# Properties predicted by machine learning (not calculations)

[ML-HSE06 on a learned potential's paths] CdS (P63mc, hexagonal), vacancy-mediated cadmium self-diffusion, ion charge: 2, path: the easiest: diffusion barrier = 0.87 eV
[ML-r²SCAN on a learned potential's paths] Sc2W2O9 (P-1), Sc migration by the vacancy mechanism, charge: 3, path: the easiest: diffusion barrier = 2.26 eV
[ML-r²SCAN on a learned potential's paths] SbB3S6 (P-1, triclinic), Sb_i diffusion, ion charge: 2, path: the easiest: diffusion barrier = 0.63 eV
[ML-r²SCAN on a learned potential's paths] Fe2NiSi6 (Immm, orthorhombic), vacancy-mediated silicon self-diffusion, path: the easiest: diffusion barrier = 1.00 eV
[ML-r²SCAN on a learned potential's paths] CuB2O4 (Pc, monoclinic), vacancy-mediated oxygen self-diffusion, ion charge: -2, path: the easiest: diffusion barrier = 1.10 eV
[ML-r²SCAN on a learned potential's paths] Y2PtAs10 (I4/mmm), As migration by the interstitial mechanism, path: the easiest: diffusion barrier = 0.54 eV
[ML-HSE06 on a learned potential's paths] LiMgTiSbO6 (R3, rhombohedral), vacancy-mediated oxygen self-diffusion, ion charge: -2, path: the easiest: diffusion barrier = 1.05 eV
[ML-r²SCAN on a learned potential's paths] MgIrO3 (Cmcm, orthorhombic), vacancy-mediated magnesium self-diffusion, path: the easiest: diffusion barrier = 1.06 eV
[ML-HSE06 on a learned potential's paths] BiInO3 (Pnma, orthorhombic), vacancy-mediated bismuth self-diffusion, ion charge: 3, path: the easiest: diffusion barrier = 2.88 eV
[ML-r²SCAN on a learned potential's paths] Nb5N6 (P63/mcm), Nb migration by the interstitial mechanism, path: the easiest: diffusion barrier = 1.66 eV
[ML-r²SCAN on a learned potential's paths] PrNiGe2 (Cmcm, orthorhombic), Ni_i diffusion, path: the easiest: diffusion barrier = 0.71 eV
[ML-r²SCAN+rVV10 on a learned potential's paths] Ba2Sb3 (Immm), Sb migration by the vacancy mechanism, path: the easiest: diffusion barrier = 0.49 eV
[ML-r²SCAN on a learned potential's paths] Y2O3 (Ia-3, cubic), vacancy-mediated oxygen self-diffusion, ion charge: -2, path: the easiest: diffusion barrier = 1.00 eV
[ML-r²SCAN on a learned potential's paths] Sc3Hf2 (C2/c, monoclinic), vacancy-mediated scandium self-diffusion, path: the easiest: diffusion barrier = 0.65 eV
[ML-r²SCAN on a learned potential's paths] Zr3AgC (Cmcm), C migration by the vacancy mechanism, path: the easiest: diffusion barrier = 2.52 eV
[ML-r²SCAN on a learned potential's paths] LaFeAs2 (Pmma, orthorhombic), Fe_i diffusion, path: the easiest: diffusion barrier = 0.86 eV